Compound	Space group	System	Theory	Remark	Result
Ge$_{0.71875}$Si$_{0.28125}$/Ge$_{0.6875}$Si$_{0.3125}$ heterostructure grown on Ge(110)	-	-	ML-HSE06 + spin-orbit coupling	this method failed a lab check	ΔE$_c$ (Si$_{0.3125}$Ge$_{0.6875}$ relative to Si$_{0.28125}$Ge$_{0.71875}$) -0.02 eV
Mo$_2$O$_{11}$P$_2$	Pnma, no. 62	lithium in an interstitial position (Li$_\text{i}$)	ML-DD-RSH-CAM	further charges may be stable	(+/0) level relative to the valence band maximum 4.46 eV
amorphous Ti63Cr37 oxide	-	-	ML-r2SCAN+rVV10	a learned potential made the glass	formation energy per atom -2.80 eV atom⁻¹
CsTa3Ni4Sb2	Amm2	-	ML-r2SCAN+rVV10	-	shear modulus of elasticity 29.6 GPa
In0.6875Al0.3125As0.9375P0.0625/InAs0.125P0.875 on GaSb(001)	-	-	ML-HSE06 + spin-orbit coupling	this method failed a lab check	ΔE$_v$ (In$_{0.6875}$Al$_{0.3125}$As$_{0.9375}$P$_{0.0625}$ relative to InAs$_{0.125}$P$_{0.875}$) 0.13 eV
As$_2$K$_2$Si	Ibam, no. 72	-	ML-r2SCAN and r2SCAN+rVV10	-	optical dielectric constant 5.69
Br$_6$NpRb$_2$Tl	P2$_1$/c, no. 14	-	ML-r2SCAN+U+rVV10	-	hole eff. mass 15.3 m0
iron cobaltite (Co$_2$FeO$_4$)	C2/m, no. 12	(20$\bar{1}$) facet	ML-r2SCAN	-	work function Φ 4.80 eV
perovskite gadolinium scandium oxide (121) surface	-	-	ML-r2SCAN	-	VBM depth below vacuum 6.28 eV
In0.375Ga0.625As0.0625Sb0.9375/In0.375Al0.625Sb on InP(001)	-	-	ML-HSE06 + spin-orbit coupling	this method failed a lab check	ΔE$_c$ (In$_{0.375}$Al$_{0.625}$Sb relative to In$_{0.375}$Ga$_{0.625}$As$_{0.0625}$Sb$_{0.9375}$) 0.21 eV
CaIn$_2$P$_2$(0001) deposited on c-BN(100)	-	-	ML-r2SCAN+rVV10 with HSE06 band edges	-	ΔE$_v$ (CaIn$_2$P$_2$ relative to BN) 2.49 eV
Cs$_2$NiSe$_{16}$ (101) surface	P4$_2$/nbc, no. 133	-	ML-r2SCAN	-	surface energy σ 0.15 J/m²